Task: estimate the ML-HSE06+SOC result for a Ge/In0.1875Ga0.8125As0.0625P0.125Sb0.8125 heterostructure, strained to In0.25Al0.75As (110) (remark: this method failed a lab check).
Answer: hole barrier from the first layer into the second -0.23 eV

Q: What does ML-r2SCAN+rVV10 give for Ta4InLa3O16 [#4]?
A: The mean electron effective mass is 1.71 m_e.

Task: estimate the ML-r²SCAN result for NiRbO2(105) [#122].
Answer: ionization energy 3.42 eV

Task: estimate the ML-r2SCAN+rVV10 result for amorphous K-Si-Zn-O (cation ratio K:Si:Zn = 48:33:19) (remark: a learned potential made the glass).
Answer: density 2.87 g/cm³

Q: What does ML-r²SCAN give for a neutral Si vacancy (V_Si) in Pa2GeSi5 [#123] (Si-rich chemical potentials)?
A: The formation energy is 0.69 eV.

Task: estimate the ML-HSE result for amorphous Si65Y35 oxynitride with 14% N (remark: a learned potential made the glass).
Answer: estimated gap with tail states 4.90 eV

Q: What does ML-r²SCAN give for TcMo2C [#166]?
A: The phonon-limited resistivity at 300 K is 24.6 μΩ cm.

Q: What does ML-r²SCAN give for Al2Sc2Ge2Te5Se3 [#11]?
A: The electronic permittivity by r2SCAN is 10.0.

Task: estimate the ML-r2SCAN+rVV10 result for 1L-MoS2 on a VN(100) electrode.
Answer: unrelaxed work of separation 0.68 J/m²

Task: estimate the ML-r²SCAN result for RhSi on an InAlAs2(001) substrate.
Answer: interface energy 1.24 J/m²

Task: estimate the ML-r²SCAN result for HfC on Si(111), with segregated Ge.
Answer: interface energy 1.00 J/m²

Task: estimate the ML-r2SCAN+rVV10 result for In2(SeO4)3·5H2O [#2].
Answer: mean electron effective mass 0.56 m_e

Task: estimate the ML-r²SCAN result for a-SiO2/(B,Te)Ox/a-HfO2 (B:Te = 75:25 in the interlayer) (remark: a learned potential made the glass; this method failed a lab check; the HfO2 is largely crystalline).
Answer: threshold shift -0.567 V

Q: What does ML-r2SCAN with HSE06 band edges give for Ca5Ge3 on AlGaN2(0001) (remark: this method failed a lab check)?
A: The electron barrier is 1.15 eV.

Task: estimate the ML-r²SCAN result for LaAsGe(001) [#62].
Answer: surface energy 0.76 J/m2

Q: What does ML-GW (G₀W₀@r2SCAN) give for PuAcK2Se4 [#10]?
A: The estimated band gap is 2.24 eV.